Estimates, from a fitted model

Columns: ML-estimated lattice constant c [ångströms]; ML-estimated indentation hardness [gigapascals]; ML-estimated bulk modulus K [GPa]; ML-estimated total thermal conductivity [W/(m K)]
EuCd2Si2 [I4/mmm] = 9.55 3.74 57 12
Dy$_{2}$BiS$_{2}$ [I4/mmm, #139] = 14.62 2.13 55 13
Lu(GeOs)2 [I4/mmm] = 9.40 5.9 170 11
HSrFO [P4/nmm, #129] = 8.17 2.60 42.6 3.4
K3Ce2C4O12F [P63/mmc] = 11.42 3.84 60 1.7
Lu2ZnGe2 [P4/mbm] = 4.416 5.2 92 16
CoGeN$_{2}$ [P6$_{3}$/mmc, #194] = 9.35 12.2 186 31
SmLaPt$_{7}$ [P6$_{3}$/mmc, #194] = 11.61 4.25 174 15